{"compound": "CsFr(NO3)2", "space_group": "C2/c", "method": "ML-DFT (r2SCAN)", "energy of the next conduction band above the lowest one [eV]": 0.05}
{"compound": "AlGaRe2Si2", "space_group": "P4mm", "method": "ML-DFT (r2SCAN)", "energy of the next conduction band above the lowest one [eV]": 0.80}
{"compound": "Nd3NbO4S3", "space_group": "Pna21", "method": "ML-DFT (r2SCAN)", "energy of the next conduction band above the lowest one [eV]": 0.00}
{"compound": "C8H20AlLaO", "space_group": "P-1", "method": "ML-r2SCAN+rVV10", "energy of the next conduction band above the lowest one [eV]": 0.08}